Machine-learning estimates, not calculations

We ran surrogate r²SCAN+rVV10 on P4/nmm PaAs2(001) on a P3_121 Te(10-10) substrate (remark: this method failed a lab check: work of separation) and found that its ideal work of separation is 0.59 J/m2.
When P6_3/mmc Ru(10-10) on a P-3m1 Hf2N2S(01-11) substrate is calculated with surrogate r²SCAN+rVV10 (remark: this method failed a lab check: work of separation), the ideal work of separation is 2.4 J/m2.
We ran surrogate r²SCAN+rVV10 on P4/mbm Hf3Si2(110) on I-42d CuBSe2(110) (remark: this method failed a lab check: work of separation) and found that its ideal work of separation is 3.09 J/m2.
We ran surrogate r²SCAN+rVV10 on Fm-3m YB12(111) on an Im-3m W(111) substrate and found that its ideal work of separation is 5.41 J/m2.
When F-43m GaAs(111)B on a R-3m KDyS2(0001) substrate is calculated with surrogate r²SCAN+rVV10, the ideal work of separation is 0.64 J/m2.
We ran surrogate r²SCAN+rVV10 on Fm-3m Cu(110) on a Pbam Ti9Se2(100) substrate and found that its ideal work of separation is 3.76 J/m2.
We ran surrogate r²SCAN+rVV10 on Pm-3m ZrRu(100) on a P4_132 Ta3Al2C(100) substrate and found that its ideal work of separation is 5.74 J/m2.
When Ce(111)/Ta2Si(112) is calculated with surrogate r²SCAN+rVV10 (remark: this method has passed no lab check, and failed one on pairs that react), the ideal work of separation is 3.34 J/m2.